Estimated by a model fitted to DFT

Crystal; Space group; Case; Theory; Remark; Thermodynamic charge transition level (+3/+2) from the valence band [eV]
HfO2; Pca21; Nb atom occupying a Hf site next to a N atom at an interstitial site; ML-HSE06; shallow levels aren't counted; 1.66